BeO [P6_3mc]
functional: ML-DFT-r2SCAN
αV/3 at 300 K: 5.0 ×10⁻⁶ K⁻¹

Al3Zn3Ga [R-3m]
functional: ML-DFT-r2SCAN
estimated E_gap: 0.00 eV

Zn2Si2AsP3 [C2], (001) facet
functional: ML-DFT-r2SCAN
surface formation energy: 1.00 J/m2

glassy As22Se29S49
functional: ML-r²SCAN with HSE06's shift
remark: a learned potential made the glass; this method failed a lab check
estimated Tauc-plot optical bandgap: 1.89 eV

KrF2 [I4/mmm]
functional: ML-r²SCAN+rVV10
remark: without LO-TO splitting
top zone-centre optical mode: 568 cm^-1

Ga [I4_1/amd], dilute Sc impurity
functional: ML-DFT-r2SCAN
solution energy relative to the elemental solute: -1.28 eV

Ca2Ga19Ir8W7 [Cmmm], (010) facet
functional: ML-DFT-r2SCAN
workfunction: 3.50 eV

TaI2 bilayer
functional: ML-r²SCAN+rVV10
remark: this method failed a lab check
interfacial work of separation: 0.255 J/m2

Rb2ScZr4O10Cl [I4/m]
functional: ML-DFT-r2SCAN
effective mass of holes: 3.9 m_e

Ge0.875Si0.125/Ge0.1875Si0.8125 heterojunction (substrate: Si0.71875Ge0.28125(001))
functional: ML-HSE06 + SOC
remark: this method failed a lab check
valence band discontinuity ΔEv (positive if higher in Si0.125Ge0.875): 0.69 eV

glassy 71.8SiO2·19.2La2O3·9Y2O3
functional: ML-DFT-r2SCAN
remark: a learned potential made the glass
per-atom formation energy: -3.31 eV per atom

glassy Ge24Sb16Te53S7
functional: ML-r²SCAN+rVV10
remark: a learned potential made the glass
E: 22.3 GPa